Compound, Space group, Theory, Remark, Result
As₂Bi₂S₇, P2₁/c, ML-HSE06, -, estimated energy gap 2.2 eV
amorphous Ge3Te54S43, -, ML-r2SCAN+rVV10, a learned potential made the glass, formation energy 0.1 eV/atom